These calculated values have been blurred a little, so none is exact

Crystal & Space group & System & Theory & Remark & Result \\
\hline
wurtzite GaN & - & extra N atom between lattice sites in the first coordination shell of one As atom in place of a host N atom & approximate HSE06 & - & defect-pair binding energy for As_N(0) + N_i(0) → As_N–N_i(0) -0.76 eV \\
quartz (SiO2) & P3221 & N_O-Cu_i pair & approximate HSE06 & - & +2/+1 charge-state transition energy above the VBM 0.02 eV \\
ferroelectric orthorhombic HfO2 & - & Al_Hf-La_Hf pair & approximate HSE06 & the host may rearrange around Al_Hf–La_Hf(0) & thermodynamic 0/-2 level above the valence band 1.82 eV \\
zinc-blende BN & - & complex of a C_N substitution and the nitrogen vacancy & approximate HSE06 & C_N–v_N can rearrange into a lower defect & 0/-1 thermodynamic level below the CBM 0.35 eV \\
corundum (Al2O3) & - & one F atom in place of a host O atom with Hf substituting for Al as its nearest neighbour & approximate HSE06 & some electrons of F_O–Hf_Al(-3) may be the host's own; some electrons of Hf_Al(-2) may be the host's own & complex binding energy, F_O(-1) + Hf_Al(-2) → F_O–Hf_Al(-3) 2.28 eV \\
silicon & - & interstitial N atom and C occupying one Si site on neighbouring sites & approximate HSE06 & - & binding energy in the neutral charge state 1.25 eV \\
4H-SiC & - & first-neighbour pair formed by O on the C sublattice and B on the Si sublattice & approximate HSE06 & - & energy lowering upon pairing, B_Si(-1) + O_C(+1) → B_Si–O_C(0) 1.73 eV \\
wurtzite AlN & - & one O atom in place of a host N atom immediately neighbouring Ca on the Al sublattice & approximate HSE06 & - & ε(+1/0) referenced to the valence band edge 0.26 eV \\
ZrO2 & P21/c & diffusing Cu interstitials in the +2 charge state, monoclinic, unpaired electrons: 1 & approximate r2SCAN & - & rate-limiting migration barrier (in all three dimensions) 2.92 eV \\
rhombohedral perovskite LaAlO3 & - & nearest-neighbor pair of a H atom at an interstitial site and a vacant O site & approximate HSE06 & the atom fills the vacancy & pair binding energy at total charge +1 3.77 eV \\
InGaZnO4 & P2/m & Hf substituting for In immediately neighbouring the O monovacancy, an ordered alloy & approximate HSE06 & - & CBM-referenced depth of ε(+3/+1) 0.37 eV \\
β-Ga2O3 & - & In on the Ga sublattice adjacent to a single Ca atom replacing Ga & approximate HSE06 & - & binding energy (positive if they attract) (Ca_Ga(0) + In_Ga(0) → Ca_Ga–In_Ga(0)) -0.07 eV \\
2H-WSe2 & P63/mmc & V_W vacancy beside phosphorus at a selenium site & approximate HSE06 & P_Se–v_W(0) can rearrange into a lower defect; P_Se–v_W can rearrange into a lower defect & neutral complex dissociation energy 0.96 eV \\
In2O3 & Ia-3 & S on O moving with a neighbouring V_O carrying total charge +2, bixbyite & approximate r2SCAN & - & migration energy (in all three dimensions) 2.7 eV \\
Hf0.5Zr0.5O2 in hafnia's polar orthorhombic form, with Hf and Zr in alternate (001) planes & - & F on O's site next to W on Hf's site & approximate HSE06 & some electrons of F_O–W_Hf(-2) may be the host's own; some electrons of F_O–W_Hf(-5) may be the host's own; F_O–W_Hf(-5) may not be converged & -2/-5 level relative to the VBM 5.96 eV \\